Approximate values from a learned model for real and hypothetical materials.

- GaSb$_{0.0625}$P$_{0.9375}$/Ga$_{0.5}$Al$_{0.5}$As heterostructure on GaAs$_{0.8125}$P$_{0.1875}$(001): ML-HSE06 + SOC (remark: this method failed a lab check) conduction-band offset (Al$_{0.5}$Ga$_{0.5}$As minus GaP$_{0.9375}$Sb$_{0.0625}$) 0.2 eV